{"compound": "SrMg2O3 (001)", "space_group": "No. 12", "system": "from the bulk band edges", "method": "ML-r2SCAN", "ionization energy [eV]": 3.07}
{"compound": "Cu2Hf3O8", "space_group": "No. 212", "method": "ML-r2SCAN0", "remark": "without LO-TO splitting", "maximum zone-center phonon frequency (no LO-TO splitting) [cm^-1]": 767}
{"compound": "amorphous Y58Al36S6 oxide", "method": "ML-r2SCAN+rVV10", "remark": "a learned potential made the glass", "formation energy E_f [eV/atom]": -3.57}
{"compound": "AlTc–amorphous SiO2 interface", "method": "ML-r2SCAN", "remark": "a learned potential made the glass; this method failed a lab check", "EWF [eV]": 4.04}
{"compound": "TaCuGe (114)", "space_group": "No. 139", "method": "ML-PBEsol", "surface formation energy [J m⁻²]": 1.76}
{"compound": "MgBe7O8", "space_group": "No. 8", "system": "Mg and Be on each other's sites, charge: 0", "method": "ML-r2SCAN", "formation energy of a close antisite pair [eV]": -0.11}
{"compound": "TiS2/SnS monolayer", "method": "ML-r2SCAN+rVV10", "W_ad (unrelaxed) [J m⁻²]": 0.40}
{"compound": "KTaO(OH)4", "space_group": "No. 2", "method": "ML-r2SCAN, without spin-orbit coupling, over all directions", "conduction-band effective mass [mₑ]": 3.2}